Within ML-r2SCAN+D3, amorphous Si18Ga7S67Te8 (remark: a learned potential made the glass) is found to have a formation energy of -0.4 eV/atom. AgFe₃Se₂O₁₄H₆ (R3̄m, rhombohedral) was studied in ML-r2SCAN+U (remark: without LO-TO splitting), where its top optical phonon equals 3555 cm-1. Within ML-r2SCAN with HSE06 band edges, a potassium antisite on the magnesium site in Mg₂K₃F₇ (P6₃/mmc, hexagonal) (remark: further charges may be stable) is found to have a transition level above valence band (0/-1) of 2.9 eV. A cobalt dopant on a selenium site in Nb₂Se₉ (C2/c, monoclinic) was studied in ML-HSE06 (remark: further charges may be stable), where its transition level above valence band (+1/0) equals 0.2 eV. The (101̄0) facet of IrLa₄Ge (P6̄m2, hexagonal) was studied in ML-r2SCAN+rVV10, where its work function equals 2.6 eV. CoSn2 on GaSb(110) was studied in ML-r2SCAN with HSE06 band edges (remark: this method failed a lab check), where its electron barrier equals 0.4 eV. Within ML-r2SCAN, Nb₆V (Fm3̄m, cubic) is found to have a bulk modulus of 165 GPa. Bi₃Ni₂Zr₂Li (P3m1, trigonal) was studied in ML-r2SCAN, where its energy of formation equals -0.4 eV/atom. Within ML-HSE06 + spin-orbit coupling, In0.8125Al0.1875As/InP on In0.125Al0.875As(110) (remark: this method failed a lab check) is found to have a hole barrier from the first layer into the second of 0.5 eV. P4/mbm RbAlF₄(111) on I4̄2m Zr₃GeO₈(001) was studied in ML-r2SCAN+rVV10 with HSE06 band edges, where its valence offset (film less substrate) equals -2.2 eV. Within ML-rev-vdW-DF2, NbTaS₁₀ (P321, trigonal) is found to have a predicted band gap of 0.7 eV. InLiSeS (R3m, rhombohedral) was studied in ML-HSE06, where its predicted band gap equals 2.0 eV. Within ML-r2SCAN+rVV10, YNaGeTe₃ (P3m1, trigonal) is found to have a hole mass of 0.8 m_e. Within ML-r2SCAN+rVV10, the anatase-type TiO₂(101)/Ru(0001) interface (remark: this method failed a lab check) is found to have a work of separation of 1.3 J/m². Within ML-RPBE, the (101̄) facet of Pb₃Cu₄₂Al₇Sc₁₉ (P2₁, monoclinic) is found to have an adsorption energy of H by RPBE of -0.7 eV. The (022̄1) facet of IrMg₂H₇ (R3̄m, rhombohedral) was studied in ML-r2SCAN, where its adsorption energy of C by r2SCAN equals 4.5 eV.